ML-r2SCAN gives the (010) surface of Sr2ZnWO6 (space group P21/c) a valence band maximum below the vacuum level of 6.3 eV.